Properties predicted by machine learning for known or invented materials:

ML-HSE06 gives C2HN3ZrS (Pbca) an estimated bandgap of 3.0 eV.